All values below are estimates from a machine-learned model of what the named method would give, not calculations or measurements. Some random noise has been added.

The surrogate r2SCAN data give the segregation energy (negative when the best interface site is more stable than a site inside the semiconductor) for Cu at an interstitial site at the boundary between SiGe(110) and a film of Hf5Si3 (remark: an idealized interface) as -1.1 eV.
With exchange and correlation described by surrogate r2SCAN, the interface segregation energy (lowest-energy interface site minus semiconductor bulk site) for B on a host lattice site located at the SiGe(001)/HfGe (FeB type) boundary (remark: an idealized interface) is -1.0 eV.
According to surrogate HSE06, the binding energy (separated minus paired, all defects neutral) for Mo substituting for Si immediately neighbouring Sr on the Si sublattice in Si equals 2.6 eV.
Surrogate HSE06 pair binding energy (neutral charge states, negative if unbound) for O at a site normally held by Si adjacent to the Sn-on-Ge substitution in SiGe, ordered as zinc blende (the real alloy is random): 0.92 eV.
Question: For the complex formed when an extra Au atom between lattice sites joins a dopant-vacancy complex of composition S3V in germanium, what is the interstitial binding energy (relative to the existing neutral cluster and a distant neutral interstitial, positive if bound) in surrogate HSE06? Answer: 2.5 eV.
The short answer is that the surrogate r2SCAN segregation energy per dopant atom for the amorphous Sc2O3/Si3Ge(001) interface with the P-on-Si substitution (remark: an idealized interface; a learned potential made the glass) is -0.8 eV.
What does surrogate HSE06 give for the pair dissociation energy (energy needed to split the neutral pair into isolated neutral defects) of the Nb-on-Ti substitution adjacent to interstitial Ag in anatase TiO2? 0.3 eV.
The table lists the surrogate HSE06 binding energy (neutral pair relative to its separate neutral parts, positive if bound) for Ni at an interstitial site and an empty O lattice site side by side in θ-Al2O3 as about 3.83 eV.
What does surrogate r2SCAN give for the work of separation (relaxed, with the impurity staying on whichever surface gives the lower energy) of a film of NiAl(110) on Sc2O3(110) (bixbyite structure) with 3/4 ML of N at the interface (remark: not checked against measurements)? 0.51 J/m2.
When Ag(001) deposited over Cl at an areal density of 2.0 nm^-2 on ZnO(10-10) (wurtzite structure) (remark: this method failed a lab check: a work of adhesion's change between two substrates) is treated with surrogate r2SCAN+rVV10, the interfacial work of separation is about 0.82 J/m².
With exchange and correlation described by surrogate r2SCAN, the segregation energy (negative when the best interface site is more stable than a site inside the semiconductor) for the Ni_i defect at the buried interface of WB (relaxed from COD 9008954)-covered Si(001) (remark: an idealized interface) is about -2.6 eV.
For the work of separation after relaxation of AgMg(110) on wurtzite-type GaN(10-10) with 0.17 ML of Cl trapped beneath the film (remark: this method failed its lab check), surrogate r2SCAN+rVV10 yields about 1.4 J/m2.
Result for the Ti (hcp)/Ge(110) interface with substitutional Te (remark: an idealized interface), surrogate r2SCAN level, solute segregation energy (energy with the dopant at its preferred interface site less that with it in the semiconductor): -1.8 eV.
